Output of a DFT surrogate for materials that may not exist:

In2CuBPN (P-1) by ML-r²SCAN+rVV10 => hole effective mass 0.35 m₀
tetragonal RbAlF4 (100) on cubic PtP2 (110) by ML-r²SCAN+rVV10 with HSE06 band edges => VBO (RbAlF4 relative to PtP2) -4.91 eV
amorphous Ge27Ga13Se60 by ML-r²SCAN with HSE06's shift (remark: a learned potential made the glass; this method failed a lab check) => predicted Tauc optical gap 1.44 eV
a-Se-Te-Si-Ge (29 at.% Te, 20 at.% Si and 14 at.% Ge, balance Se) by ML-r²SCAN+D3 (remark: a learned potential made the glass) => predicted band gap (tail states excluded) 1.47 eV
hexagonal PbHg6CdEuPr (P63mc) by ML-DFT-r2SCAN => Drude plasma energy ħΩ_p 2.55 eV
monoclinic AcSr3CN2 (P2/m) by ML-r²SCAN+rVV10 => Drude plasma energy ħΩ_p 1.63 eV
Hg0.5Zn0.5Te/Cd0.875Mg0.125S0.8125Se0.1875 on InAs(001) by ML-HSE06 with spin–orbit coupling (remark: this method failed a lab check) => CBO (Cd0.875Mg0.125S0.8125Se0.1875 relative to Hg0.5Zn0.5Te) -0.17 eV
amorphous La82Al11Ir7 oxide by ML-r²SCAN+rVV10 (remark: a learned potential made the glass) => energy of formation -3.47 eV atom⁻¹
orthorhombic chromium aluminum phosphide Cr3Al2P6 (Cmmm) by ML-DFT-PBEsol => B0 144 GPa
hexagonal potassium tantalum oxide K3Ta7O19(0001) surface (P63/m), from the bulk band edges by ML-DFT-r2SCAN => ionisation energy 6.94 eV
monoclinic Au4B6O15 (C2/c) by ML-DFT-HSE06 => predicted band gap 3.09 eV
rhombohedral Li3ScO4·6H2O (R3) by ML-DFT-r2SCAN => E_f -1.57 eV atom⁻¹
triclinic SiAgRuF11 (P1), carriers: holes by ML-HSE06 with spin-orbit coupling where it matters, averaged at 300 K, over all directions => avg. mh* at the HSE06 level 9.2 m₀
Sb (0001) coating on wurtzite-structured ZnO (10−10) by ML-r²SCAN+rVV10 with HSE06 band edges => electron barrier height 0.42 eV
wurtz-stannite CdCu2SiSe4, Cu-site Zn, at the defect's most favorable μ limit by ML-r²SCAN with HSE06 band edges (remark: further charges may be stable) => midgap formation energy 0.61 eV
a-GaTiMgON (40.1 at.% Ga, 2.6 at.% Ti, 1.3 at.% Mg, 34.1 at.% O and 21.8 at.% N) by an ML model of a learned potential => density 4.40 g/cm^3
Au(001) on YOF(0001) (rhombohedral oxyfluoride structure) by ML-r²SCAN+rVV10 with HSE06 band edges => electron barrier height 3.90 eV
trigonal Sr8Si8W7SeO48 (P312) by ML-r²SCANh => E_f -2.76 eV atom⁻¹
orthorhombic AgZnSb2P4 (Amm2) by ML-DFT-r2SCAN => B0 64 GPa
triclinic lanthanum molybdenum oxide La2MoO6 (P-1), La-site Li by ML-DFT-HSE06 (remark: further charges may be stable) => (0/-) charge transition level above the VBM 1.33 eV
orthorhombic barium silver gallium oxide Ba4AgGaO6 (Cmcm), Ga self-interstitial by ML-r²SCAN with HSE06 band edges (remark: further charges may be stable) => (0/-) charge transition level above the VBM 2.83 eV
LiZr10C7O2 (Immm) by ML-DFT-HSE06 => predicted band gap 0.00 eV
monolayer SnS2/Pt (110) by ML-r²SCAN+rVV10 => work per unit area to rigidly separate the interface 2.15 J m⁻²
a-Se-In-Ge (18 at.% In and 11 at.% Ge, balance Se) by ML-r²SCAN with HSE06's shift (remark: a learned potential made the glass; this method failed a lab check) => predicted Tauc optical gap 1.44 eV